Estimated by a model fitted to DFT

According to ML-r2SCAN+rVV10, Pm-3m Ni3Si(110) on Fd-3m ZnAl2S4(100) (remark: this method failed a lab check: work of separation) has a W_sep of 1.85 J m-2.
According to ML-r2SCAN+rVV10, the Ta₂Ni(110)/Zr₂InN(0001) interface has a W_sep of 4.5 J m-2.
According to ML-r2SCAN+rVV10, Ni(001) on LiAlO2(100) (γ-LiAlO2 structure) (remark: this method failed a lab check: a work of adhesion's change between two substrates) has a W_sep of 0.96 J m-2.
According to ML-r2SCAN+rVV10, Zr(0001) on WO₂(100) (remark: this method has passed no lab check, and failed one on pairs that react) has a W_sep of 3.4 J m-2.
According to ML-r2SCAN+rVV10, the CuAl₂(101)/LaCuO₂(011̄2) interface (remark: this method failed a lab check: work of separation) has a W_sep of 1.6 J m-2.
At the ML-r2SCAN+rVV10 level, the BaAg₅(0001)/MgBe₂N₂(0001) interface (remark: this method failed a lab check: work of separation) shows a W_sep of 0.93 J m-2.
According to ML-r2SCAN+rVV10, the HoTl(110)/KBr(110) interface (remark: this method failed a lab check: work of separation) has a W_sep of 0.55 J m-2.
At the ML-r2SCAN+rVV10 level, Fm-3m Ni(100) on P-3m1 AgScSe2(10-12) (remark: this method failed a lab check: work of separation) shows a W_sep of 2.06 J m-2.
According to ML-r2SCAN+rVV10, Pmmn Ag3Sn(001) on Pmc21 ScAlN2(100) [wurtzite (11-20)] (remark: this method failed a lab check: work of separation) has a W_sep of 1.24 J m-2.
According to ML-r2SCAN+rVV10, the BaAgP(0001)/LaNbO₄(221̄) interface has a W_sep of 0.64 J m-2.
According to ML-r2SCAN+rVV10, Co(0001) on LiF(110) (remark: this method failed a lab check: a work of adhesion's change between two substrates) has a W_sep of 0.59 J m-2.
At the ML-r2SCAN+rVV10 level, P-3m1 Co2AlSi2(0001) on R-3m Bi2Te3(0001) (remark: this method failed a lab check: work of separation) shows a W_sep of 0.45 J m-2.
At the ML-r2SCAN+rVV10 level, I41md NbP(001) on P213 PdGa(110) shows a W_sep of 3.5 J m-2.
According to ML-r2SCAN+rVV10, the Ir₃Si(001)/ZrTe(101̄0) interface has a W_sep of 2.24 J m-2.
At the ML-r2SCAN+rVV10 level, the tetragonal GeO₂(100)/Rb₂HgO₂(101) interface shows a W_sep of 0.32 J m-2.
According to ML-r2SCAN+rVV10, the TaON(100)/AlN(112̄0) interface has a W_sep of 3.34 J m-2.
According to ML-r2SCAN+rVV10, the bcc W(100)/LiO(101̄2) interface (remark: this method failed a lab check: work of separation) has a W_sep of 7.17 J m-2.
At the ML-r2SCAN+rVV10 level, Fm-3m ScB12(111) on P63/mmc LiNbO2(0001) (remark: this method failed a lab check: work of separation) shows a W_sep of 1.54 J m-2.
According to ML-r2SCAN+rVV10, the ZnAl₂Se₄(001)/CaGeN₂(001) interface has a W_sep of 1.4 J m-2.
At the ML-r2SCAN+rVV10 level, the Ni₃Sn₄(201̄)/LaCu₂(0001) interface shows a W_sep of 2.52 J m-2.
According to ML-r2SCAN+rVV10, the CaI₂(0001)/AgAuF₄(112) interface has a W_sep of 0.24 J m-2.
According to ML-r2SCAN+rVV10, the FePt(100)/cubic ZrO₂(111) interface (remark: this method failed a lab check: work of separation) has a W_sep of 1.4 J m-2.
According to ML-r2SCAN+rVV10, the ZrN(100)/Ca₂SnO₄(010) interface (remark: this method failed a lab check: work of separation) has a W_sep of 2.46 J m-2.
According to ML-r2SCAN+rVV10, the Nb₃Te(111)/Ir(100) interface has a W_sep of 5.38 J m-2.
At the ML-r2SCAN+rVV10 level, the Cs(111)/Al(111) interface shows a W_sep of 0.58 J m-2.
At the ML-r2SCAN+rVV10 level, P4/mmm TaRu(101) on P21/c La2Si2O7(011) (remark: this method failed a lab check: work of separation) shows a W_sep of 1.54 J m-2.
At the ML-r2SCAN+rVV10 level, P6/mmm TaB2(10-12) on F-43m AlP(110) (remark: this method failed a lab check: work of separation) shows a W_sep of 2.07 J m-2.
According to ML-r2SCAN+rVV10, the In(101)/Mg(101̄1) interface has a W_sep of 1.35 J m-2.
According to ML-r2SCAN+rVV10, Co(0001) on Si-ended V3Si(111) (A15 structure) (remark: this method has passed no lab check, and failed one on pairs that react) has a W_sep of 4.29 J m-2.
At the ML-r2SCAN+rVV10 level, the NbP(103)/Cu₃Al(001) interface shows a W_sep of 2.34 J m-2.
At the ML-r2SCAN+rVV10 level, the GaP(110)/BaMoO₄(001) interface shows a W_sep of 0.47 J m-2.
According to ML-r2SCAN+rVV10, the TaO₂(110)/Ta₂AlC(0001) interface has a W_sep of 3.12 J m-2.